compound & symmetry & system & theory & remark & result \\
\hline
BaBiAsO$_5$ & P3$_2$21 & evaluated at temperature T = 300 K & ML-r²SCAN & - & monoisotopic lattice thermal conductivity 1.23 W/(m K) \\
non-crystalline 73.9HfO$_2$·8.7Al$_2$O$_3$·17.4WO$_3$ & - & - & ML-r²SCAN & a learned potential made the glass & dielectric constant κ (static) 15.7 \\